Estimates from a network trained on simulations

Crystal; Symmetry; Theory; Result
tetragonal KBa2Nb3O10(112) slab; P4/mmm; ML-DFT-r2SCAN; valence band maximum below the vacuum level 5.76 eV
Tl in Cu at 900 K; -; ML-DFT-r2SCAN; grain boundary segregation free energy -0.72 eV